# Machine-learning estimates for known or invented materials (not first-principles results)

Mg2Ge2As3P (C2) by ML-DFT (r2SCAN) => high-frequency dielectric constant 9.5
hexagonal La (0001) on hexagonal MoSe2 (0001) by ML-r2SCAN+rVV10 with HSE06 band edges (remark: this method failed a lab check) => n-type Schottky barrier 0.50 eV
Ca8Cr3RhV4O24 (P-1) by ML-DFT (r2SCAN) => predicted electronic band gap 0.56 eV
ordered Ga0.75Al0.25P (P-43m), interstitial hydrogen by an ML model of the study of a defect (r2SCAN, against HSE06's band edges) (remark: further charges may be stable) => defect formation enthalpy at mid-gap EF under the growth conditions most favourable to the defect 2.23 eV
Hf2ZrO (Pnna), (010) surface by ML-RPBE => Cl adsorption energy (RPBE) -2.71 eV
NiAuTe (P4/nmm), (103) surface by ML-r2SCAN+rVV10 => electron work function 4.79 eV
SiC (P63mc), boron-on-carbon substitution by ML-DFT (r2SCAN) (remark: further charges may be stable) => acceptor ionization energy (0/-) 0.82 eV
melt-quenched amorphous Sb18Se18S64 (at.%) by ML-r2SCAN with HSE06's shift (remark: a learned potential made the glass; this method failed a lab check) => predicted Tauc gap energy ET 1.68 eV